Surrogate-model predictions

compound; space group; case; method; result
InGaZnO4; P2/m; Sc_Zn substitutional defect paired with an extra K atom between lattice sites at nearest-neighbour distance, an ordered alloy; ML-estimated HSE06; fixed-charge binding energy (q = +2) -0.27 eV
ferroelectric orthorhombic HfO2; -; substitutional Lu on the Hf site and Be at an interstitial site side by side; surrogate HSE06; binding energy when E_F lies at mid-gap 0.52 eV